{"formula": "ScPt/CdSe (0001)", "xc": "ML-r2SCAN with HSE06 band edges", "remark": "this method failed a lab check", "φ_Bn [eV]": -0.45}
{"formula": "ZnScO(PO4)", "sg": "C2/c, monoclinic", "xc": "ML-r2SCAN+U and HSE06", "high-frequency dielectric constant ε_∞": 3.12}